Zn2Ti(BO3)2F2 (space group I41/amd) by ML-r²SCAN => ε_∞ 3.51
SrBAsO (space group P6₃mc) by ML-r²SCAN => ε_∞ 6.06
Na₃B₃Se₂O₁₂ (space group Ia-3d) by ML-r²SCAN => high-frequency dielectric constant ε_∞ (r2SCAN) 3.19
CsHoLu₂MnTe₆ (space group P3m1) by ML-HSE06 => ε_∞ 6.49